Values estimated by a neural network for materials that may not exist:

Crystal, Symmetry, Method, Remark, Estimated band gap [eV]
monoclinic K8Ni3Se6S, "Pc, no. 7", ML-HSE06, -, 2.10
orthorhombic BaP10O15, "Cmce, no. 64", ML-HSE06, -, 3.85
rhombohedral K2Hg(TeO3)2, "R-3m, no. 166", ML-HSE06, -, 3.77
orthorhombic Ag2As6H21C21N3, "P21212, no. 18", ML-HSE06, -, 2.97
orthorhombic Ca2AcTaN4, "Pmn21, no. 31", ML-HSE06, -, 3.01
rhombohedral Hf7Ga8Co5Si7N7, "R3m, no. 160", ML-HSE06, -, 0.00
monoclinic Na2In2GeO6, "C2/m, no. 12", ML-HSE06, -, 4.00
orthorhombic Sr2Al2O5, "Ima2, no. 46", ML-HSE06, -, 4.52
monoclinic Hf(SO4)F2, "P21/c, no. 14", ML-HSE06, -, 7.23
orthorhombic Mg3Ga4In4, "Immm, no. 71", ML-HSE06, -, 0.00
hexagonal HfO(CO3), "P-62c, no. 190", ML-HSE06, -, 5.66
ZrNp3Mn3VCl24, P-31c, ML-HSE06, -, 2.50
hexagonal NbNiOs, "P63/mmc, no. 194", ML-HSE06, -, 0.00
monoclinic Bi3SbHN3O14, "P21/c, no. 14", ML-PBE0, -, 5.11
rhombohedral RbSmS2, "R-3m, no. 166", ML-HSE06, 4f levels left out, 3.16
tetragonal Cd2AlTaO6, "P4/mmm, no. 123", ML-HSE06, -, 3.05
orthorhombic Na2AuSb, "Cmcm, no. 63", ML-HSE06, -, 0.62
orthorhombic K12Li3Y3B2P10, "Ibam, no. 72", ML-HSE06, -, 1.92
monoclinic ScLi2Se3, "C2/m, no. 12", ML-HSE06, -, 0.32
Ga2GeF8, P-1, ML-HSE06, -, 5.38
rhombohedral Rb2Ce(BO3)2, "R-3m, no. 166", ML-HSE06, -, 3.23
monoclinic TlAgZnHgS4, "P21/c, no. 14", ML-G0W0 with spin-orbit coupling, -, 0.86
CdSe, P63mc, ML-HSE06, -, 1.58
Ca2Ni(OH)6, P21/c, ML-HSE06, -, 5.33
monoclinic LaAgGe2Se6, "C2/c, no. 15", ML-HSE06, -, 1.65
SnPd4Pb7Cl24, Cmm2, ML-HSE06, -, 2.33
triclinic Sr3HfTc6Sn6O16, "P1, no. 1", ML-HSE06, -, 1.21
LiScGeSe2S2, I41/acd, ML-HSE06, -, 2.05
Pb3Ge7O20, Cmmm, ML-HSE06, -, 1.81
monoclinic Cu2Ti4O9, "C2/m, no. 12", ML-HSE06, -, 2.38
orthorhombic BaHo2GaO5, "Pnma, no. 62", ML-HSE06, 4f levels left out, 3.20
triclinic MgMn4Si8O22, "P1, no. 1", ML-HSE06+D3, -, 2.28